| formula | functional | remark | formation energy per atom [eV/atom] |
|---|---|---|---|
| melt-quenched amorphous titanium magnesium silicon scandium oxide (Ti0.39Mg0.3Si0.22Sc0.09O1.655) | ML-r2SCAN meta-GGA | a learned potential made the glass | -3.04 |
| melt-quenched amorphous Sb-Ge-Se-As-Ga (27 at.% Ge, 17 at.% Se, 10 at.% As and 4 at.% Ga, balance Sb) | ML-r²SCAN+D3 | a learned potential made the glass | -0.03 |
| amorphous Al67Sb25Sr8 oxynitride with 27% N | ML-r2SCAN meta-GGA | a learned potential made the glass | -2.27 |
| melt-quenched amorphous Te-S-Ge (26 at.% S and 23 at.% Ge, balance Te) | ML-r²SCAN+D3 | a learned potential made the glass | -0.06 |